Estimates, from a fitted model

The room-temperature ML-estimated thermal conductivity λ for Na15Sm2V3TeO17 is approximately 1.2 W m⁻¹ K⁻¹.

The room-temperature ML-estimated thermal conductivity λ for LuTaMn6Zn3O13 is approximately 2.5 W m⁻¹ K⁻¹.

The room-temperature ML-estimated thermal conductivity λ for Yb2Mg3Si3O12 is approximately 5.9 W m⁻¹ K⁻¹.